According to ML-r²SCAN, Sr6Zn2Si3AgAu3 [P4/mmm] has a predicted energy band gap of 0.00 eV.
According to ML-r2SCAN+rVV10, amorphous Si56Te44 (at.%) (remark: a learned potential made the glass) has a density (d) of 3.95 g/cm³.
At the ML-r2SCAN+rVV10 level, a bilayer of AlTe (remark: this method failed a lab check) shows a W_sep of 0.215 J/m².
According to ML-r2SCAN+rVV10, NbAgCs2O4(011) [Fddd] has a specific surface energy of 0.32 J/m².
At the ML-r²SCAN level, GaCu2Ca2 [Immm] shows an intrinsic resistivity at 300 K of 19.2 micro-ohm cm.
According to ML-r2SCAN+rVV10, amorphous Bi62Co22Al16 oxide (remark: a learned potential made the glass) has a ΔE_f of -1.66 eV atom⁻¹.
According to ML-r2SCAN+rVV10 with HSE06 band edges, P4/mmm TaRu(101) on Pm-3m PbTiO3(100) (remark: this method failed a lab check) has a Schottky barrier to the conduction band of 0.17 eV.
At the ML-r²SCAN level, CaLaY7Al14Zn11 [Cmcm] shows a plasma energy of 2.54 eV.